Within ML-r2SCAN+rVV10 with HSE06 band edges, monoclinic strontium dialuminate (100) on a cubic strontium oxide (100) substrate is found to have a valence-band edge of SrAl₄O₇ above that of SrO of -1.05 eV.
Within ML-r2SCAN+rVV10, AuLiSe₂S₂ [P1̄, no. 2] is found to have a predicted bandgap of 0.71 eV.
Calcium vacancy migration in Ga₄CaO₇ [C2/c, no. 15] (ion charge: 2, path: the easiest) was studied in ML-r2SCAN on a learned potential's paths, where its migration barrier equals 3.52 eV.
yttrium cobaltite [Pnma, no. 62] was studied in ML-HSE, where its high-frequency relative permittivity equals 5.64.
the interface of germanium with GaP₁₋ₓSbₓ (x = 0.3125), pseudomorphic on In₀.₂₅Ga₀.₇₅P(001) was studied in ML-HSE06 + spin-orbit coupling (remark: this method failed a lab check), where its valence-band edge of Ge above that of GaP₀.₆₈₇₅Sb₀.₃₁₂₅ equals 0.39 eV.
Within ML-r²SCAN, Al₄IrRu₂Mg [R3̄m, no. 166] is found to have a ħω_p of 4.45 eV.
A (111)-oriented surface of InAuY₂ [P4/mmm, no. 123] was studied in ML-r²SCAN, where its r²SCAN adsorption energy of NH₃ equals -1.01 eV.
Within ML-r2SCAN+rVV10, antimony(0001) on top of YLF(101) (scheelite structure) (remark: this method failed a lab check) is found to have an ideal work of separation of 0.19 J/m².
melt-quenched amorphous Hf₀.₆₇La₀.₂₂Ti₀.₁₁O₁.₈₉ was studied in ML-r2SCAN+rVV10 (remark: a learned potential made the glass), where its elastic modulus equals 124 GPa.
Within ML-r2SCAN+rVV10, C₁₃H₁₃FO₄S [P1̄, no. 2] is found to have a m_h* of 11.0 m₀.
La₃Si₆N₁₁ [P4bm, no. 100] was studied in ML-r2SCAN, quasi-harmonic to first order, where its average linear CTE at 300 K (r2SCAN) equals 3.6 ×10⁻⁶ K⁻¹.
Within ML-r2SCAN+rVV10, the (110) surface of Cu2CdSnS4 [I-42m] is found to have an E_vac − E_VBM of 5.46 eV.
Fm-3m Li2O(111) on P42/ncm AuBr(001) was studied in ML-r2SCAN+rVV10 with HSE06 band edges, where its valence-band edge of Li₂O above that of AuBr equals 0.32 eV.
Within ML-r²SCAN, a (110)-oriented surface of CoMgS₂ [Pmc2₁, no. 26] (from the bulk band edges) is found to have an E_vac − E_VBM of 5.91 eV.
Cu₄Ga₂Ti₃ [Cmcm, no. 63] was studied in ML-GGA-PBEsol, where its heat of formation equals -0.26 eV atom⁻¹.
Within ML-r²SCAN, a (100)-oriented surface of W₂La₂Ge₂C [C2/m, no. 12] is found to have a work function of 3.06 eV.
Within ML-r2SCAN with HSE06 band edges, ScB12 on H-terminated diamond(111) (remark: this method failed a lab check) is found to have an n-SBH of 4.82 eV.
Within ML-r2SCAN+rVV10, SmPO4·2H2O [C2/c] is found to have a B_0 of 76 GPa.
the interface of lead zirconate with YₓBi₁₋ₓScO₃ (x = 0.5), pseudomorphic on LaScO₃(001) was studied in an ML model of a dielectric-dependent hybrid + spin-orbit coupling (remark: this method failed a lab check), where its valence-band edge of PbZrO₃ above that of Y₀.₅Bi₀.₅ScO₃ equals 0.04 eV.
ZrKCs₂OF₅ [I4mm, no. 107] was studied in ML-HSE, where its predicted bandgap equals 6.62 eV.
Within ML-HSE06 + spin-orbit coupling, the interface of Al₀.₁₂₅Ga₀.₈₇₅As₀.₅Sb₀.₅ with Zn₀.₁₂₅Mg₀.₈₇₅S₀.₈₇₅Se₀.₁₂₅, pseudomorphic on InP(001) (remark: this method failed a lab check) is found to have a valence-band edge of Al₀.₁₂₅Ga₀.₈₇₅As₀.₅Sb₀.₅ above that of Zn₀.₁₂₅Mg₀.₈₇₅S₀.₈₇₅Se₀.₁₂₅ of 2.34 eV.
trigonal hafnium disulfide (0001) on a hexagonal perovskite Ba₅Nb₄O₁₅(0001) substrate was studied in ML-r2SCAN+rVV10 with HSE06 band edges, where its valence-band edge of HfS₂ above that of Ba₅Nb₄O₁₅ equals -0.55 eV.
Within ML-r²SCAN, sodium tetrachloroberyllate [Pnma, no. 62] is found to have a heat of formation of -1.94 eV atom⁻¹.
In2Bi10Pd6Au [I41md] was studied in ML-r2SCAN+rVV10, where its B_0 equals 80 GPa.